Al<sub>0.375</sub>Ga<sub>0.625</sub>As<sub>0.0625</sub>Sb<sub>0.9375</sub>/InP<sub>1−x</sub>Sb<sub>x</sub> (x = 0.3125), strained to GaSb (001) by ML-HSE06 + spin-orbit coupling (remark: this method failed a lab check) → conduction band offset E<sub>c</sub>(second layer) − E<sub>c</sub>(first layer) -0.78 eV
Na<sub>4</sub>NiTeO<sub>6</sub> (P-1, No. 2) by ML-r²SCAN+U → bulk modulus B 90 GPa
actinium bismuth sulfide AcBi<sub>3</sub>S<sub>6</sub> (P2<sub>1</sub>/m, No. 11), carriers: both by ML-HSE06 with spin-orbit coupling where it matters, averaged at 300 K → HSE06 mean hole effective mass m<sub>h</sub>* 1.30 m_0
intermetallic FeCo<sub>6</sub> (11-2) (C2/m, No. 12) by ML-r2SCAN → surface formation energy 2.51 J/m^2
Sb2S (P-3m1) by ML-r²SCAN+rVV10 → average linear thermal expansion coefficient at room temperature 16.8 10⁻⁶/K
BaBSe<sub>3</sub> (P2<sub>1</sub>/c, No. 14) by ML-r²SCAN+rVV10 → hole effective mass 1.27 m_0
Nb(110) on TiO2-ended SrTiO3(001) (cubic perovskite structure) by ML-r²SCAN+rVV10 (remark: this method failed a lab check) → work of separation 2.56 J/m^2
RbZn<sub>2</sub>VSeO<sub>8</sub> (P2<sub>1</sub>/c, No. 14) by ML-r²SCAN+U → estimated E<sub>gap</sub> 3.22 eV
barium holmium silver sulfide BaHoAgS<sub>3</sub> (C2/m, No. 12), neutral missing S atom (v<sub>S</sub>), S-rich by ML-HSE06+D3 → formation enthalpy 2.59 eV
Y<sub>4</sub>AgSe<sub>3</sub>O<sub>9</sub>F<sub>7</sub> (P-1, No. 2) by ML-HSE06 → estimated E<sub>gap</sub> 5.08 eV
nickel platinum germanide NiPtGe<sub>2</sub> (Pmc2<sub>1</sub>, No. 26), (010) surface plane by ML-r2SCAN → WF 4.75 eV
Hf<sub>4</sub>H<sub>10</sub>N<sub>12</sub>O<sub>2</sub> (Cc, No. 9) by ML-r²SCAN+rVV10 → hole effective mass 5.6 m_0
intermetallic IrGa<sub>3</sub>Sn<sub>4</sub> (P2/m, No. 10) by ML-r2SCAN → Drude plasma frequency 5.07 eV
ScPt/H-terminated diamond(111) contact by ML-r²SCAN with HSE06 band edges (remark: this method failed a lab check) → electron injection barrier 4.39 eV
MgO(100)/Sr<sub>2</sub>ZnN<sub>2</sub>(110) by ML-r²SCAN+rVV10 with HSE06 band edges → valence band offset E<sub>v</sub>(film) − E<sub>v</sub>(substrate) -2.14 eV
1L-SnS on a Re(10-10) electrode by ML-r²SCAN+rVV10 with HSE06 band edges (remark: this method failed a lab check) → electron injection barrier 0.65 eV